A fitted model's guesses (not simulated directly):

Formula	Symmetry	Case	Theory	Occupied surface-state energy referenced to the valence band top [eV]
TeO<sub>3</sub> (tellurium(VI) oxide)	R-3c	(01-12) face	ML-r2SCAN meta-GGA	1.28